Crystal & Space group & Theory & Remark & Result \\
\hline
β-AlGaO3/β-Al0.5In0.25Ga1.25O3 interface on β-In0.25Ga1.75O3(−201) & - & an ML model of a dielectric-dependent hybrid with spin–orbit coupling & this method failed a lab check & conduction-band offset (β-Al0.5In0.25Ga1.25O3 minus β-AlGaO3) -0.5 eV \\
SiBi2S4 in bilayer form & - & ML-r2SCAN+rVV10 & this method failed a lab check & reversible work of separation per unit interface area 0.27 J/m^2 \\
SrSn0.5Ti0.5O3/K0.5Ag0.5TaO3 on Ba0.5Sr0.5TiO3(001) & - & an ML model of a dielectric-dependent hybrid with spin–orbit coupling & this method failed a lab check & valence-band offset (SrSn0.5Ti0.5O3 minus K0.5Ag0.5TaO3) -0.5 eV \\
Al2O3–crystalline MoZrC2 interface & - & ML-r2SCAN meta-GGA & a learned potential made the glass; this method failed a lab check & effective workfunction Φ_eff 4.0 eV \\
Ga9NbZn2 & P4/mmm & ML-r2SCAN meta-GGA & - & estimated band gap 0.0 eV \\
monolayer α-In2Se3 (octahedral In down) in contact with Pd(100) & - & ML-r2SCAN+rVV10 with HSE06 band edges & this method failed a lab check & n-type barrier height -0.2 eV \\
Cs2NaNbOF5 & No. 107 & ML-r2SCAN meta-GGA & - & electron effective mass m* 17 mₑ \\
Rb2Ca2BiP & No. 99 & ML-r2SCAN+rVV10 & - & formation energy per atom -0.9 eV per atom \\